Estimates for ideal, clean interfaces

hexagonal BN(0001) deposited on monoclinic HfZrO$_4$(102) [ferroelectric hafnia (210)]
functional: ML-predicted r2SCAN+rVV10
interface separation energy: 0.4 J/m²

Pna21 ZnCl2(100) on Immm Li2PdO2(001)
functional: ML-predicted r2SCAN+rVV10
interface separation energy: 0.7 J/m²

Be(0001) deposited on TaB(111)
functional: ML-predicted r2SCAN+rVV10
remark: this method has passed no lab check, and failed one on pairs that react
work of interfacial separation per unit area: 3.7 J/m²

ScSi(111) deposited on RbSmO$_2$(10$\bar{1}$4)
functional: ML-predicted r2SCAN+rVV10
remark: this method failed a lab check: work of separation
interface separation energy: 0.9 J/m²

NbGa$_3$(001) deposited on YPt$_2$(111)
functional: ML-predicted r2SCAN+rVV10
interface separation energy: 3.3 J/m²

CsBr(110) deposited on RbN$_3$(112)
functional: ML-predicted r2SCAN+rVV10
interface separation energy: 0.4 J/m²

MoP(10$\bar{1}$0) deposited on Sr$_2$Si(010)
functional: ML-predicted r2SCAN+rVV10
remark: this method failed a lab check: work of separation
interface separation energy: 2.1 J/m²

R-3m Bi(01-12) on P-3m1 CaMg2As2(0001)
functional: ML-predicted r2SCAN+rVV10
remark: this method failed a lab check: work of separation
interface separation energy: 0.5 J/m²